Output of a DFT surrogate

ML-DFT (r2SCAN) run on Sr3In2(SeO3)6 (R-3c, No. 167) finished: hole effective mass = 18.7 m_e
ML-r2SCAN+rVV10 run on CH5ClNO3PZn (P21/c, No. 14) finished: formation enthalpy = -1.11 eV per atom
ML-DFT (r2SCAN) run on Mn(OH)2·H2O (P31c, No. 159) finished: G-modulus = 18.6 GPa
ML-DFT (r2SCAN) run on GeF2 (germanium difluoride) (Pnma, No. 62), Ge_F–F_Ge double antisite, charge: 0 finished: defect formation energy E_form of a closely spaced antisite pair = 3.55 eV
ML-r2SCAN+U run on La3TaO5(OH)3 (P21/m), (102) surface, from the bulk band edges finished: VBM depth below vacuum = 3.33 eV
ML-hybrid DFT (HSE06) run on SbSiAsO6 (P312, No. 149) finished: ε_inf = 4.24
ML-r2SCAN+U+rVV10 run on Mn2Al3GaI12Cl4 (C2/m) finished: conduction-band effective mass = 1.99 m_e
ML-r2SCAN with HSE06 band edges run on AgAl3As2Se2 (P-4m2, No. 115), Ba-for-Ag substitution, at the defect's most favorable μ limit (remark: further charges may be stable) finished: formation energy (EF = Eg/2) = 2.11 eV
ML-r2SCAN+rVV10 run on Rh(111)–TaN-terminated TaN(11−21) (ε-TaN type) interface (remark: this method failed a lab check) finished: separation work = 3.96 J/m2
ML-DFT (r2SCAN) run on LiRhTiO4 (110) (Imma, No. 74) finished: surface energy per unit area = 1.26 J/m2
ML-r2SCAN+rVV10 run on amorphous C0.47H0.3N0.13Ag0.1 (ρ = 2.512 g/cm³) (remark: a learned potential made the glass) finished: modulus of elasticity = 249 GPa
ML-HSE06 + SOC run on interface of InP with AlAsP (P content 68.75%) on a (001) In0.125Al0.875As substrate (remark: this method failed a lab check) finished: electron barrier from InP into AlAs0.3125P0.6875 = 0.00 eV
ML-DFT (r2SCAN) run on Y2Ir2Ga (110) (C2/c, No. 15) finished: workfunction = 2.90 eV
an ML model of the study of a defect (r2SCAN+rVV10, against HSE06's band edges, with one trapped carrier's self-interaction removed) run on Cs2PdTe2 (Pmmn, No. 59), H interstitial (remark: further charges may be stable) finished: defect formation energy for a midgap Fermi level, minimized over the allowed atomic chemical potentials = 1.68 eV
ML-r2SCAN+rVV10 run on NaCl-type americium phosphide (110) finished: workfunction = 3.86 eV
ML-HSE06 + SOC run on Al0.1875Ga0.8125As/GaAs0.25P0.75 on GaAs(110) (remark: this method failed a lab check) finished: electron barrier from Al0.1875Ga0.8125As into GaAs0.25P0.75 = 0.04 eV
ML-r2SCAN+rVV10 run on GaSb(110)/Bi12SiO20(110) (remark: this method failed a lab check) finished: ideal work of separation (W_sep) = 0.54 J/m2
ML-r2SCAN with hybrid band edges run on a-N2Mg2O5 on a ML WSe2 substrate (remark: a learned potential made the glass; this method failed a lab check) finished: conduction-edge offset (barrier for electrons) = 1.62 eV
ML-hybrid DFT (HSE06) run on CsNa2PaO4 (I-4, No. 82) finished: estimated VBM–CBM gap = 4.84 eV
ML-hybrid DFT (HSE06) run on BP (boron phosphide) (F-43m, No. 216), Ge-for-P substitution (remark: further charges may be stable) finished: transition level ε(0/+) measured from the VBM = 0.01 eV
ML-DFT (r2SCAN) run on TaPt3–AlGaAs2(110) interface finished: interfacial energy σ = 0.82 J/m2
ML-r2SCAN with HSE06 band edges run on zircon-type dysprosium arsenate, O self-interstitial, at the defect's most favorable μ limit (remark: further charges may be stable) finished: formation energy (EF = Eg/2) = 3.25 eV
ML-r2SCAN+rVV10 run on La3RhP (Pnma), neutral P vacancy, P-rich finished: E_form = 4.19 eV
ML-r2SCAN+rVV10 run on amorphous silicon aluminum strontium hafnium oxynitride (Al/(Si+Al+Sr+Hf) = 0.27, Sr/(Si+Al+Sr+Hf) = 0.12, Hf/(Si+Al+Sr+Hf) = 0.09, N/(N+O) = 0.22) (remark: a learned potential made the glass) finished: modulus of elasticity = 109 GPa
ML-HSE06 + SOC run on interface of In0.0625Al0.625Ga0.3125N with GaN on a (0001) AlN substrate (remark: this method failed a lab check) finished: hole barrier from In0.0625Al0.625Ga0.3125N into GaN = -0.43 eV
ML-DFT (r2SCAN) run on Pb4BiAs3O13 (R3m, No. 160) finished: formation enthalpy = -1.44 eV per atom
an ML model of a learned potential run on amorphous As61Sc33Y6 oxynitride with 28% N finished: mass density = 4.23 g cm⁻³
ML-r2SCAN+rVV10 with HSE06 band edges run on InGaN2(100) [wurtzite (11-20)] covered by NaMgF3(010) finished: hole barrier from NaMgF3 into InGaN2 = -4.63 eV
ML-r2SCAN+U run on Ni4Fe2Ti9O25 (P21, No. 4) finished: G-modulus = 84 GPa
ML-r2SCAN+rVV10 run on CuAu(110)/BPO4(100) (remark: this method failed a lab check) finished: ideal work of separation (W_sep) = 0.25 J/m2
ML-DFT (r2SCAN) run on Ce3CuSnS7 (P63, No. 173) finished: conduction-band effective mass = 15.7 m_e
ML-PBEsol + SOC run on TiFe4Rh (F-43m, No. 216) finished: intrinsic resistivity at 300 K = 42.3 μΩ·cm